## LaNiVSi2 [I-4m2]
ML-DFT (r2SCAN) results
solar absorptance α_s (opaque): 49.3 %